# Output of a DFT surrogate for possibly hypothetical materials

[ML-r2SCAN meta-GGA] IrCaSi (No. 64): C11 = 155 GPa
[ML-r²SCAN+rVV10] ZnSiTe (No. 166): C11 = 107 GPa
[ML-r2SCAN meta-GGA] ZnCdSbAs (No. 19): C11 = 96 GPa
[ML-r2SCAN meta-GGA] Ti2MnBr2S2 (No. 12): C11 = 72 GPa
[ML-r2SCAN meta-GGA] Al6Y2Sr (No. 191): C11 = 162 GPa
[ML-r2SCAN meta-GGA] Zn2Co3 (I4/mmm): C11 = 252 GPa
[ML-r2SCAN meta-GGA] NbO2F (No. 9): C11 = 89 GPa
[ML-r2SCAN meta-GGA] V4Fe6CoNiRh2 (P63mc): C11 = 283 GPa
[ML-r²SCAN+rVV10] Ga4GeSbTeAs (I-42m): C11 = 100 GPa
[ML-r²SCAN+rVV10] TiBa30Te7S25 (No. 176): C11 = 64 GPa
[ML-r2SCAN meta-GGA] AlNi6Mn (No. 225): C11 = 260 GPa
[ML-r²SCAN+U] Ti2FeZnO6 (No. 137): C11 = 330 GPa
[ML-r2SCAN meta-GGA] Ga9Zr2Y (No. 123): C11 = 143 GPa
[ML-r2SCAN meta-GGA] Ni4CoSc5 (No. 147): C11 = 175 GPa
[ML-r2SCAN meta-GGA] Al3Au2Pt4 (No. 38): C11 = 269 GPa
[ML-r2SCAN meta-GGA] FeLuO2 (No. 166): C11 = 215 GPa